Estimates, from a fitted model

# ML-estimated bandgap [eV]
AgS4PdPt: 0.9
La1.6Sr0.4NiO4: 3.2
Co2Se3: 0.32
AlRbS6Sn2: 2.7
Li2O3Pd (C2/c, #15): 1.8
GeLa2Te5: 0.39
EuSb2SiSe6: 1.2
Li2HgTiO4: 3.5
CsN3O3RuSn3: 1.6
Te4VY: 0.27
Ba3LaLuS6: 2.8
Be1.84Mg1.16P2: 1.8
Ba5Ta3.6Nb0.4O15: 4.1
Rb0.1K0.9HgF3: 3.8
Cs2AgBi0.68Sb0.32Br6: 2.1
Zn0.98Cd0.02GeP2: 2.0